Calculated results with some random noise added

approximate r²SCAN gives Pd_i migration in diamond-cubic Si (neutral) a barrier to long-range migration in three dimensions of 0.15 eV.
approximate HSE06 predicts that the fluorine–silicon complex (F_C–Si_C) in 4H-SiC (space group P6_3mc) has a (+3/+1) charge transition level above the VBM of 0.22 eV.
approximate HSE06 predicts that the beryllium–hydrogen complex (Be_Ga–H_i) in CuAu-type GaInAs2 (ordered arrangement of the alloy atoms) has an E_bind (Fermi energy at mid-gap, energy cost of separating the pair) of 0.44 eV.
approximate r²SCAN predicts that Zr migration by the interstitial mechanism in HfSiO4 (space group I41/amd) (zircon-type, charge +4) has an E_m along [0 0 1] of 1.39 eV.